Task: estimate the ML-r2SCAN+D3 result for amorphous germanium-arsenic-selenium (38 at.% Ge, 20 at.% As and 42 at.% Se) (remark: a learned potential made the glass).
Answer: per-atom formation energy -0.07 eV atom⁻¹

Task: estimate the ML-DFT-r2SCAN result for a-Si-Al-La-O (cation ratio Si:Al:La = 51:46:3) (remark: a learned potential made the glass).
Answer: per-atom formation energy -3.02 eV atom⁻¹